Estimates, from a fitted model

Columns: ML-estimated polycrystalline Young's modulus [GPa]; ML-estimated formation enthalpy per atom [eV atom⁻¹]; ML-estimated Hill shear modulus [GPa]
Cu₂In₀.₀₉Ge₀.₉₁Se₃: 55 -0.31 21.7
intermetallic Ca₂Cu₃Pd₁₁: 130 -0.32 46.3
Zr₄V₃Se₂N: 205 -1.07 79
Co₄Ge₇Nb₄: 252 -0.42 96
intermetallic CeTi₃: 76 -0.02 28.5
intermetallic Ta₉.₆₅Co₃.₃₅: 277 -0.13 102
intermetallic Sc₀.₉₉Mn₀.₀₁Ga₂: 131 -0.61 51
Dy₂Lu₂Nd₂O₂₁Si₆: 163 -3.54 61